Surrogate-model predictions

When distrontium silicide (001) [Pnma] with a gallium nitride (10-10) [P63mc] overlayer is calculated with ML-predicted r2SCAN+rVV10, the work of separation is 1.5 J/m^2.
We ran ML-predicted r2SCAN+rVV10 on scandium digermanide (021) [Cmcm] with a gold(111) [Fm-3m] overlayer and found that its work of separation is 2.08 J/m^2.
We ran ML-predicted r2SCAN+rVV10 on Hf5Al3N(0001) [P63/mcm] with an aluminum diboride (0001) [P6/mmm] overlayer and found that its work of separation is 4.23 J/m^2.
When bismuth triiodide (0001) [R-3] with a ceria(111) [Fm-3m] overlayer is calculated with ML-predicted r2SCAN+rVV10, the work of separation is 0.28 J/m^2.
We ran ML-predicted r2SCAN+rVV10 on lead selenide (110) [Fm-3m] with a vanadium monoboride (010) [Cmcm] overlayer (remark: this method failed a lab check: work of separation) and found that its work of separation is 2.09 J/m^2.
We ran ML-predicted r2SCAN+rVV10 on AuZn(100) [Pm-3m] with a cesium(110) [Im-3m] overlayer and found that its work of separation is 1.01 J/m^2.
When Nb21S8(110) [I4/m] with a titanium nitride (100) [Fm-3m] overlayer is calculated with ML-predicted r2SCAN+rVV10, the work of separation is 2.63 J/m^2.
When indium monotelluride (111) [Fm-3m] with an yttrium disilicide (001) [I41/amd] overlayer is calculated with ML-predicted r2SCAN+rVV10, the work of separation is 1.07 J/m^2.
When manganese sulfide (100) [Fm-3m] with a TbMg(100) [Pm-3m] overlayer is calculated with ML-predicted r2SCAN+rVV10 (remark: this method failed a lab check: work of separation), the work of separation is 2.14 J/m^2.
We ran ML-predicted r2SCAN+rVV10 on Ca4P2O(001) [I4/mmm] with a titanium diantimonide (101) [I4/mcm] overlayer (remark: this method failed a lab check: work of separation) and found that its work of separation is 0.87 J/m^2.
When potassium iodide (100) [Fm-3m] with a lanthanum monotelluride (100) [Fm-3m] overlayer is calculated with ML-predicted r2SCAN+rVV10 (remark: this method failed a lab check: work of separation), the work of separation is 0.25 J/m^2.
We ran ML-predicted r2SCAN+rVV10 on Ca2AsI(0001) [R-3m] with a nickel(100) [Fm-3m] overlayer (remark: this method failed a lab check: work of separation) and found that its work of separation is 0.55 J/m^2.
When cerium(111) on top of Si-terminated pentatungsten trisilicide (110) (W5Si3 type) is calculated with ML-predicted r2SCAN+rVV10 (remark: this method has passed no lab check, and failed one on pairs that react), the work of separation is 3.04 J/m^2.
When platinum(II) sulfide (100) [P42/mmc] with a lutetium(10-11) [P63/mmc] overlayer is calculated with ML-predicted r2SCAN+rVV10 (remark: this method failed a lab check: work of separation), the work of separation is 4.43 J/m^2.
We ran ML-predicted r2SCAN+rVV10 on titanium aluminide (101) [P4/mmm] with an YCu5(0001) [P6/mmm] overlayer and found that its work of separation is 3.79 J/m^2.
We ran ML-predicted r2SCAN+rVV10 on strontium dialuminate (001) [C2/c] with a MgAu(110) [Pm-3m] overlayer (remark: this method failed a lab check: work of separation) and found that its work of separation is 1.42 J/m^2.